Estimated by a model fitted to DFT

surrogate r2SCAN+rVV10 gives hexagonal LaZn5(0001) on cubic ZrIr3(111) a work of separation of 4 J/m².
surrogate r2SCAN+rVV10 gives tetragonal CdSnP2(101) on tetragonal AlInAs2(100) [zincblende (110)] a work of separation of 0.97 J/m².
surrogate r2SCAN+rVV10 predicts that CoAl(110) on BaO(001) (rock salt structure) (remark: this method failed a lab check: a work of adhesion's change between two substrates) has a work of separation of 0.7 J/m².
surrogate r2SCAN+rVV10 predicts that rhombohedral Ti8C5(01-12) on orthorhombic Ag3Sn(001) has a work of separation of 2.26 J/m².
surrogate r2SCAN+rVV10 predicts that tetragonal Sn(100) on cubic CoGa(110) has a work of separation of 1.67 J/m².
surrogate r2SCAN+rVV10 predicts that hexagonal Ta2AlC(0001) on P-Ti3AlC(111) has a work of separation of 6.34 J/m².
surrogate r2SCAN+rVV10 predicts that body-centered cubic Na(110) on tetragonal Pb2ZrTiO6(110) [perovskite (100)] (remark: this method failed a lab check: work of separation) has a work of separation of 1.01 J/m².
surrogate r2SCAN+rVV10 predicts that cubic Rb2SnCl6(100) on tetragonal Sr4As2O(001) has a work of separation of 0.29 J/m².
surrogate r2SCAN+rVV10 gives trigonal Sm2O2S(0001) on trigonal SnSe2(0001) a work of separation of 0.53 J/m².
surrogate r2SCAN+rVV10 gives B3 AlSb(111)B on trigonal CaCd2P2(0001) a work of separation of 1.15 J/m².
surrogate r2SCAN+rVV10 gives MAX-phase Ti2GaN(0001) on orthorhombic SrSn(111) a work of separation of 2.44 J/m².
surrogate r2SCAN+rVV10 gives cubic ErSb(100) on rhombohedral Ti5Al2C3(0001) a work of separation of 2.5 J/m².
surrogate r2SCAN+rVV10 gives CuZn(110) on top of WO3(−101) (monoclinic tungsten trioxide type) (remark: this method failed a lab check: a work of adhesion's change between two substrates) a work of separation of 0.83 J/m².
surrogate r2SCAN+rVV10 gives orthorhombic BaCu2S2(101) on hexagonal YSF(0001) a work of separation of 1.24 J/m².
surrogate r2SCAN+rVV10 gives orthorhombic Cu2GeTe3(101) on hexagonal CaIn2P2(0001) (remark: this method failed a lab check: work of separation) a work of separation of 1.54 J/m².
surrogate r2SCAN+rVV10 predicts that orthorhombic OsP2(010) on zinc-blende BN(111)B has a work of separation of 1.86 J/m².
surrogate r2SCAN+rVV10 gives La(111) on HfO2(101) (tetragonal zirconia structure) (remark: this method failed a lab check: a work of adhesion's change between two substrates) a work of separation of 1.45 J/m².
surrogate r2SCAN+rVV10 gives orthorhombic Ru4Si3(001) on trigonal SrZn2P2(10-11) (remark: this method failed a lab check: work of separation) a work of separation of 1.73 J/m².
surrogate r2SCAN+rVV10 gives Pm-3m VIr3(111) on I4/mcm Zr2Ni(110) a work of separation of 5.16 J/m².
surrogate r2SCAN+rVV10 predicts that cubic BaF2(110) on monoclinic SrBi2O4(100) has a work of separation of 0.39 J/m².
surrogate r2SCAN+rVV10 gives B1 LaBi(100) on tetragonal CuGaSe2(110) (remark: this method failed a lab check: work of separation) a work of separation of 0.66 J/m².
surrogate r2SCAN+rVV10 predicts that monoclinic Hf2Te(100) on rhombohedral Bi2Se3(0001) (remark: this method failed a lab check: work of separation) has a work of separation of 1.21 J/m².
surrogate r2SCAN+rVV10 predicts that P-6m2 LiPd(10-10) on Pa-3 CuS2(100) has a work of separation of 1.91 J/m².
surrogate r2SCAN+rVV10 predicts that P6/mmm ThNi2(0001) on P63/mmc Zn(0001) has a work of separation of 3.14 J/m².
surrogate r2SCAN+rVV10 gives orthorhombic CdP2(110) on monoclinic LaNbO4(010) a work of separation of 0.62 J/m².
surrogate r2SCAN+rVV10 predicts that hexagonal WC(11-20) on tetragonal Ga2AsP(112) [zincblende (110)] (remark: this method failed a lab check: work of separation) has a work of separation of 2.2 J/m².
surrogate r2SCAN+rVV10 predicts that WC-type ZrTe(10-11) on orthorhombic PtGe(101) has a work of separation of 2.59 J/m².
surrogate r2SCAN+rVV10 predicts that hexagonal SrAg5(0001) on face-centered cubic Rh(111) has a work of separation of 3.02 J/m².
surrogate r2SCAN+rVV10 gives Ce(111) on TaN-ended TaN(10−11) (tungsten carbide structure) (remark: this method has passed no lab check, and failed one on pairs that react) a work of separation of 3.5 J/m².
surrogate r2SCAN+rVV10 predicts that tetragonal Pd4S(100) on monoclinic HfSe3(001) (remark: this method failed a lab check: work of separation) has a work of separation of 1.34 J/m².
surrogate r2SCAN+rVV10 gives Ru(0001) on PbF2(111) (fluorite structure) (remark: this method failed a lab check: a work of adhesion's change between two substrates) a work of separation of 1.03 J/m².
surrogate r2SCAN+rVV10 predicts that cubic CsH(100) on anticotunnite Cs2S(001) has a work of separation of 0.3 J/m².